Estimates for ideal, clean interfaces

estimated r²SCAN+rVV10 gives C2/m NbTe2(20-1) on F-43m YNiBi(110) (remark: this method failed a lab check: work of separation) a separation work of 0.9 J/m².

estimated r²SCAN+rVV10 gives cubic Xe (110)/monoclinic ZrO₂ (111̄) a separation work of 0.2 J/m².